Within ML-r2SCAN, LaYRuO5 [Pnma] is found to have a mean electron effective mass of 3.3 m_e.
Within ML-r2SCAN, monoclinic SnGeRuO6 [P2_1] (temperature: 300) is found to have a mean lattice thermal conductivity with one isotope of each element at 300 K by the Boltzmann equation in r2SCAN of 21.9 W/(m K).
Within ML-r2SCAN, the (20-1) monoclinic InB15As8Sb8 surface [C2] is found to have a surface energy of 1.01 J/m2.
Within ML-vdW-DF3-opt2, rhombohedral Zn4Be2Li15P2N7 [R3m] is found to have an estimated band gap of 1.04 eV.
Within ML-r2SCAN+D3, a-Ge37Si7Se31Te25 (remark: a learned potential made the glass) is found to have a formation energy of -0.07 eV/atom.
hexagonal Pt2Ge [P-62m] was studied in ML-r2SCAN, where its phonon-limited resistivity at 300 K equals 24.3 μΩ cm.
Within ML-DD-RSH-CAM, an Al_B center in orthorhombic boron trifluoride [Cmcm] (remark: further charges may be stable) is found to have a transition level above valence band (0/-1) of 9.34 eV.
Migration of the Si interstitial in hexagonal IrY2Si3 [P6_3/mmc] (path: the easiest) was studied in ML-r2SCAN on a learned potential's paths, where its migration barrier equals 1.18 eV.